Within ML-DFT (r2SCAN), orthorhombic TiAl3Fe3Co2Ru2Rh (No. 47) is found to have an interconnect figure of merit ρλ of 20.7 ×10⁻¹⁶ Ω m². Ru3GaAl2 (Cmmm) was studied in ML-DFT (r2SCAN), where its interconnect figure of merit ρλ equals 6.7 ×10⁻¹⁶ Ω m².